Estimates, from a fitted model

For each compound: ML-estimated highest phonon frequency [cm⁻¹]; ML-estimated Debye temperature Θ_D [K]; ML-estimated enthalpy of formation [eV/atom]
Br$_5$Cl$_2$Dy: 350, 118, -1.3
SrZrTe2S: 310, 212, -1.6
MoNdO$_6$P: 1000, 439, -2.8
SiAs2O5: 1100, 324, -2.0
Ag$_4$C$_2$CdS$_7$: 1100, 167, -0.15
KGaH8N4: 3300, 370, -0.36
C$_5$In$_5$KN$_4$: 1600, 297, 0.17
Na9Cr4F21: 610, 423, -3.0
cubic GeSe$_6$Sr$_2$Ti (Fm$\bar{3}$m): 300, 217, -1.4
RbNdV4O12 (P21/c): 1000, 336, -2.7
Ba$_2$O$_7$Sm$_2$: 720, 350, -3.0
Cd$_3$H$_{22}$C$_8$N$_{12}$: 3500, 265, -0.05
KTmTe2: 150, 186, -1.6
Cd$_3$MgO$_9$Ta$_2$: 780, 390, -2.4
ReSiAg4Te2Se4: 430, 150, -0.23
KFe(SiO3)2: 1100, 497, -2.7
Br$_4$Cs$_2$Pd: 240, 110, -1.4
C$_3$O: 2200, 423, -0.16
BiH$_8$NaO$_7$: 2800, 328, -1.1
BaO$_9$Pd$_3$Sn: 690, 319, -1.2
K2CoGe2 (P-3m1): 370, 215, -0.21
Al2AsLi: 410, 379, -0.42
Fe4Ge3O12: 850, 561, -1.8
Mn2PHO3Cl2: 1800, 283, -1.8
PSnH5BrO4F: 2900, 216, -1.3
P0.2Ge0.8: 360, 320, -0.01
BiCaO$_3$: 580, 371, -2.0
GeKP: 360, 314, -0.42
Lu2FeCoO6: 670, 420, -2.7
AsLiNi: 340, 307, -0.52
Cs6LiCd15FeAs13: 240, 180, -0.39
Rb3Bi2Cl9: 280, 157, -1.6